crystal  space group  case  theory  remark  (+1/0) charge transition level above the VBM [eV]
Y3ScO6  Ia-3  Cr on Y's site  ML-DD-RSH-CAM  further charges may be stable  2.00
CrV3O9  P63/mmc, hexagonal  oxygen interstitial  ML-HSE06 hybrid DFT  further charges may be stable  1.28
Mg2Ti3O8  P63mc, hexagonal  titanium-site copper  ML-DD-RSH-CAM  further charges may be stable  1.33
CaGa2As2  R-3m, rhombohedral  arsenic-site tellurium  ML-DD-RSH-CAM  further charges may be stable  0.39